{"formula": "CaAu2Ga3", "sg": "Pmc2_1", "xc": "ML-DFT (r2SCAN)", "D(E_F) [per eV per atom]": 0.297}